Estimates, from a fitted model

Columns: ML-estimated lattice constant [angstroms]; ML-estimated Debye temperature Θ_D [kelvin]; ML-estimated melting point T_m [K]; ML-estimated enthalpy of formation from the elements [eV atom⁻¹]; ML-estimated Young modulus [gigapascals]
Ce<sub>5</sub>Sn<sub>3</sub>Br (No. 193): 9.58, 196, 1800, -1.0, 72
LaAg<sub>0.6</sub>Au<sub>0.4</sub>Sb<sub>2</sub> (No. 129): 4.433, 241, 1400, -0.8, 90
Pr21Bi7Pt8Se12 (Fm-3m): 8.58, 203, 1800, -1.6, 90
Ag2B2Er (I4/mmm): 3.849, 319, 1600, -0.28, 150
Al<sub>2</sub>CoSi<sub>2</sub> (No. 164): 5.102, 569, 1300, -0.33, 190
KCuN (No. 160): 5.377, 264, 910, -0.07, 46
ScSbO<sub>4</sub> (No. 136): 4.862, 625, 2200, -2.7, 260
Ba<sub>5</sub>Gd<sub>8</sub>Co<sub>4</sub>S<sub>21</sub> (No. 87): 8.97, 266, 1700, -2.0, 80
H2Cu2In (P42/mnm): 4.505, 294, 700, 0.10, 80
HfAlO (P-62m): 3.911, 414, 2200, -2.0, 240
Nd<sub>3</sub>Al<sub>10</sub>Fe<sub>29</sub>Ge<sub>4</sub> (No. 129): 8.07, 410, 1500, -0.28, 170
CsBaRhF6 (Fd-3m): 8.76, 218, 1100, -2.9, 40
BaFeN<sub>4</sub>O<sub>8</sub> (No. 227): 9.61, 284, 680, -0.9, 45
TeNi<sub>5</sub> (No. 216): 6.155, 305, 1400, -0.11, 130
Er2Ni2F (P-6m2): 4.672, 267, 1500, -1.4, 110
TbRh6Si3.98Ge0.02 (P-6m2, #187): 7.01, 420, 2100, -1.0, 260